Q: What does ML-HSE06 give for WHg3Ba2N2O4 in P-1, No. 2?
A: The electronic part of the relative permittivity (ε_el) is 5.24.

Task: estimate the ML-r2SCAN result for BaTeO3 in Pnma, No. 62.
Answer: electronic contribution to the dielectric constant from r2SCAN 3.57

Task: estimate the ML-r2SCAN and HSE06 result for SrMn2PN in Cmcm.
Answer: electronic part of the relative permittivity (ε_el) 10.5

Q: What does ML-HSE06 give for CdLuCsGe3Se7 in Cmcm, No. 63?
A: The electronic part of the relative permittivity (ε_el) is 6.66.

Task: estimate the ML-HSE06 result for TiZn2GaNi4P3O17 in R3c.
Answer: electronic part of the relative permittivity (ε_el) 3.51

Q: What does ML-r2SCANh give for SiW2O6 in P2_1/c, No. 14?
A: The electronic part of the relative permittivity (ε_el) is 7.06.

Task: estimate the ML-HSE06 result for HfIr4S8 in C2/m.
Answer: electronic part of the relative permittivity (ε_el) 11.8

Task: estimate the ML-HSE06, on the structure from r2SCAN+rVV10 result for AlTlSiO4 in P2_1/c, No. 14.
Answer: high-frequency dielectric constant (HSE06) 3.05

Q: What does ML-r2SCANh give for In2ZnGeN4 in I-42m, No. 121?
A: The electronic part of the relative permittivity (ε_el) is 6.29.

Task: estimate the ML-r2SCAN result for TiSrBaN3 in Cm, No. 8.
Answer: electronic part of the relative permittivity (ε_el) 6.79

Q: What does ML-r2SCAN and r2SCAN+rVV10 give for AgGaC2Se6 in P-31c?
A: The electronic part of the relative permittivity (ε_el) is 8.1.

Q: What does ML-HSE06 give for TiCrNaO4 in Imma, No. 74?
A: The electronic part of the relative permittivity (ε_el) is 4.11.

Task: estimate the ML-r2SCAN result for SnZn8Mg3O12 in P1, No. 1.
Answer: electronic contribution to the dielectric constant from r2SCAN 4.33

Task: estimate the ML-r2SCAN result for AgBiO2 in Cmcm, No. 63.
Answer: electronic contribution to the dielectric constant from r2SCAN 6.23

Task: estimate the ML-r2SCAN result for VAgRb2O4 in Cmc2_1, No. 36.
Answer: electronic part of the relative permittivity (ε_el) 3.18

Task: estimate the ML-HSE06 result for Mn2HfLuF11 in P2_1/c, No. 14.
Answer: electronic part of the relative permittivity (ε_el) 2.16

Task: estimate the ML-HSE06 result for CuAlGeTe4 in I-4.
Answer: electronic part of the relative permittivity (ε_el) 10.3

Q: What does ML-r2SCAN give for ZnBe3SiN4 in P3m1?
A: The electronic contribution to the dielectric constant from r2SCAN is 4.84.

Task: estimate the ML-r2SCAN result for C6H6ClNO2S in Cc, No. 9.
Answer: electronic contribution to the dielectric constant from r2SCAN 2.74

Q: What does ML-r2SCAN+rVV10 and PBEsol+U give for MnZnS2 in P-4m2, No. 115?
A: The electronic part of the relative permittivity (ε_el) is 5.99.

Task: estimate the ML-r2SCAN result for Mg2KF4Br in I4/mcm, No. 140.
Answer: electronic contribution to the dielectric constant from r2SCAN 2.29

Task: estimate the ML-r2SCAN result for Al2CdSiAs4 in I-42m, No. 121.
Answer: electronic contribution to the dielectric constant from r2SCAN 9.6

Q: What does ML-HSE06 give for TlAlS2O8 in P-3m1, No. 164?
A: The electronic part of the relative permittivity (ε_el) is 2.56.

Task: estimate the ML-r2SCAN result for Lu2Mo2O7 in Cmce.
Answer: electronic contribution to the dielectric constant from r2SCAN 6.49